# Approximate values from a learned model (not calculations)

Within ML-r²SCAN+U, Co4F18Ga2Mn3 [P-1, no. 2] is found to have an E(VB) − E(VB−1) in the spin channel of the valence-band maximum of 0.028 eV. F8RuSr2 [C2/m, no. 12] was studied in ML-DFT-r2SCAN, where its E(VB) − E(VB−1) in the spin channel of the valence-band maximum equals 0.703 eV. Br4Cs6CuF8Mn2 [P3, no. 143] was studied in ML-r²SCAN+rVV10, where its E(VB) − E(VB−1) in the spin channel of the valence-band maximum equals 0.033 eV. Within ML-r²SCAN+U, CoO6SeSr [C2, no. 5] is found to have an E(VB) − E(VB−1) in the spin channel of the valence-band maximum of 0.213 eV. Be2CrF8Tl [P-1, no. 2] was studied in ML-r²SCAN+U, where its E(VB) − E(VB−1) in the spin channel of the valence-band maximum equals 0.128 eV. Within ML-r²SCAN+U, Ba7CoCuO16Sr7 [P-3m1, no. 164] is found to have an E(VB) − E(VB−1) in the spin channel of the valence-band maximum of 0.010 eV. Within ML-r²SCAN+U, BiO3V [Cm, no. 8] is found to have an E(VB) − E(VB−1) in the spin channel of the valence-band maximum of 0.178 eV. Within ML-r²SCAN+U, F8Ni3Tl2 [C2/m, no. 12] is found to have an E(VB) − E(VB−1) in the spin channel of the valence-band maximum of 0.182 eV. Within ML-r²SCAN+U, ZrTaNiSbO7 [C2] is found to have an E(VB) − E(VB−1) in the spin channel of the valence-band maximum of 0.156 eV. LaMnSbO [P4/nmm] was studied in ML-DFT-r2SCAN, where its E(VB) − E(VB−1) in the spin channel of the valence-band maximum equals 0.001 eV. Ba4MoO12Ti3 [P4/mmm, no. 123] was studied in ML-r²SCAN+U, where its E(VB) − E(VB−1) in the spin channel of the valence-band maximum equals 0.006 eV. Ba3CoNNiO9 [C2/c, no. 15] was studied in ML-r²SCAN+U, where its E(VB) − E(VB−1) in the spin channel of the valence-band maximum equals 0.007 eV.